Calculated results with some random noise added

Within approximate HSE06, Sn on Si moving with a neighbouring V_Si in charge state -1 in Si in Fd-3m (diamond-cubic, unpaired electrons: 1) is found to have a migration barrier (in all three dimensions) of 1.72 eV. The interstitial Pd atom [+2] in GeO2 in P42/mnm (rutile) was studied in approximate r2SCAN, where its migration barrier (along [0 0 1]) equals 1.29 eV. Zn interstitial carrying total charge +2 in C (diamond-cubic) was studied in approximate r2SCAN, where its migration barrier (in all three dimensions) equals 0.14 eV. Within approximate HSE06, S atom at an interstitial site in charge state 0 in ZnO (wurtzite) is found to have a migration barrier (in all three dimensions) of 0.69 eV. Within approximate r2SCAN, interstitial Sn atoms in charge state +2 in Cu2O in Pn-3m (cuprite) is found to have a migration barrier (in all three dimensions) of 0.37 eV. Within approximate r2SCAN, Cu atom at an interstitial site in the +1 charge state in MgO (rock-salt) is found to have a migration energy (in all three dimensions) of 0.03 eV. Au in interstitial configuration carrying total charge -1 in Sc2O3 in Ia-3 (bixbyite) was studied in approximate HSE06 (remark: In r2SCAN a form with the displaced host atom further from the guest, or the host further rearranged, lies up to 0.8 eV below the lowest compact form), where its energy barrier for diffusion (excluding formation) (in all three dimensions) equals 1.48 eV. Within approximate r2SCAN, Si migration by the interstitial mechanism in CdTe in F-43m (zinc-blende, charge 0) is found to have a long-range migration barrier (in all three dimensions) of 0.61 eV. The interstitial P atom with charge +1 in bulk 2H-WSe2 was studied in approximate HSE06 (remark: r2SCAN's barrier changed by +0.12 eV from the smaller supercell to the larger, so it may not be converged in the cell's size; At the lowest form or the saddle a carrier is only weakly bound, and spreads over much of the supercell), where its migration barrier (within the (0 0 1) plane) equals 1.22 eV. Within approximate r2SCAN, Pd migration by the interstitial mechanism in LiTaO3 in R3c (rhombohedral, charge 0) (remark: In r2SCAN a form with the displaced host atom further from the guest, or the host further rearranged, lies up to 0.4 eV below the lowest compact form) is found to have a kinetic barrier to long-range diffusion (within the (0 0 1) plane) of 0.93 eV. Ga in interstitial configuration [+1] in WS2 in P63/mmc (bulk 2H) was studied in approximate r2SCAN (remark: r2SCAN's barrier changed by -0.15 eV from the smaller supercell to the larger, so it may not be converged in the cell's size), where its migration enthalpy (within the (0 0 1) plane) equals 1.32 eV. Within approximate r2SCAN, diffusing In interstitials in the +3 charge state in ZrO2 (monoclinic) is found to have a long-range migration barrier (within the (-1 0 2) plane) of 2.85 eV.